Calculated results with some random noise added

| Crystal | Case | Theory | Result |
|---|---|---|---|
| monoclinic Ga2O3 | (V_O + F_O) complex | approximate HSE06 hybrid DFT | (+1/+3) transition level above the valence band 1.88 eV |
| wurtzite GaN | (Ga_i + C_N) complex | approximate HSE06 hybrid DFT | (0/+2) transition level above the valence band 2.07 eV |